Estimates for ideal, clean interfaces

NdCd (110)/NaMgF₃ (010)
functional: surrogate r2SCAN+rVV10
remark: this method failed a lab check: work of separation
work of separation: 0.7 J/m²

Na (100)/CuAl (11-2)
functional: surrogate r2SCAN+rVV10
work of separation: 1.2 J/m²

Zn (0001)/YTaO₄ (−111) interface
functional: surrogate r2SCAN+rVV10
remark: this method failed a lab check: a work of adhesion's change between two substrates
work of separation: 0.5 J/m²

Li₃TaO₄ (001)/LiF (100)
functional: surrogate r2SCAN+rVV10
work of separation: 0.4 J/m²

Cmcm Pd3S(001) on Im-3m Cr(100)
functional: surrogate r2SCAN+rVV10
work of separation: 3.5 J/m²

HoMg (100)/TiIr₃ (110)
functional: surrogate r2SCAN+rVV10
work of separation: 4.7 J/m²

ScSi (001)/BaAgSb (10-12)
functional: surrogate r2SCAN+rVV10
remark: this method failed a lab check: work of separation
work of separation: 1.3 J/m²

LaSe (100)/ScF₃ (110)
functional: surrogate r2SCAN+rVV10
remark: this method failed a lab check: work of separation
work of separation: 0.7 J/m²

ScAlN₂ (100) [wurtzite (11-20)]/Ho₂O₂Se (01-11)
functional: surrogate r2SCAN+rVV10
work of separation: 1.8 J/m²

PrHg (110)/RbTbSe₂ (0001)
functional: surrogate r2SCAN+rVV10
remark: this method failed a lab check: work of separation
work of separation: 0.4 J/m²

Ta₃B₂ (100)/hexagonal Co (0001)
functional: surrogate r2SCAN+rVV10
work of separation: 4.7 J/m²

ZrS₃ (001)/NdAlO₃ (11-20)
functional: surrogate r2SCAN+rVV10
work of separation: 0.5 J/m²

Ag (111)/P₂O₅ (100)
functional: surrogate r2SCAN+rVV10
remark: this method failed a lab check: work of separation
work of separation: 0.2 J/m²

LaRh (010)/BAs (110)
functional: surrogate r2SCAN+rVV10
remark: this method failed a lab check: work of separation
work of separation: 1.6 J/m²

Li (110)/LaAlO₃ (10−14) interface
functional: surrogate r2SCAN+rVV10
remark: this method failed a lab check: a work of adhesion's change between two substrates
work of separation: 1.3 J/m²

MgS (100)/BaSrTi₂O₆ (110) [perovskite (100)]
functional: surrogate r2SCAN+rVV10
work of separation: 0.6 J/m²

RbYS₂ (11-20)/LiOH (001)
functional: surrogate r2SCAN+rVV10
work of separation: 0.5 J/m²

Ag (100)/BiCuS₂ (001)
functional: surrogate r2SCAN+rVV10
remark: this method failed a lab check: work of separation
work of separation: 1 J/m²

PdSb₂ (111)/Be₂C (111)
functional: surrogate r2SCAN+rVV10
remark: this method failed a lab check: work of separation
work of separation: 1.3 J/m²

Rh (001)/Ta-terminated TaB₂ (0001) interface
functional: surrogate r2SCAN+rVV10
remark: this method has passed no lab check, and failed one on pairs that react
work of separation: 6.7 J/m²

LaCuOSe (102)/MnO₂ (100)
functional: surrogate r2SCAN+rVV10
work of separation: 1 J/m²

Co₂AlSi₂ (0001)/La₃TaO₇ (110)
functional: surrogate r2SCAN+rVV10
remark: this method failed a lab check: work of separation
work of separation: 1.5 J/m²

Pm-3m YMg(100) on P42/nmc HfO2(001)
functional: surrogate r2SCAN+rVV10
remark: this method failed a lab check: work of separation
work of separation: 1.9 J/m²

P21/c Pd7Se2(100) on Fd-3m SrPd2(111)
functional: surrogate r2SCAN+rVV10
work of separation: 2.6 J/m²

Mo (110)/TaB (111) interface
functional: surrogate r2SCAN+rVV10
remark: this method has passed no lab check, and failed one on pairs that react
work of separation: 5.1 J/m²

Ir (111)/Mo-terminated Mo₃Si (001) interface
functional: surrogate r2SCAN+rVV10
remark: this method has passed no lab check, and failed one on pairs that react
work of separation: 4.3 J/m²

Nb₃Al₂C (110)/KH (110)
functional: surrogate r2SCAN+rVV10
remark: this method failed a lab check: work of separation
work of separation: 1.2 J/m²

Fm-3m PtIn2(111) on Immm V3B4(110)
functional: surrogate r2SCAN+rVV10
work of separation: 2.2 J/m²

Pt₃Si (11-1)/Ti₂N (110)
functional: surrogate r2SCAN+rVV10
work of separation: 5.4 J/m²

Ti₂AlC (0001)/ZrNi₃ (0001)
functional: surrogate r2SCAN+rVV10
work of separation: 4.5 J/m²

PdCoO₂ (01-12)/YH₂ (111)
functional: surrogate r2SCAN+rVV10
work of separation: 2.8 J/m²

ThIr₅ (10-10)/CaAl₄O₇ (100)
functional: surrogate r2SCAN+rVV10
remark: this method failed a lab check: work of separation
work of separation: 1.9 J/m²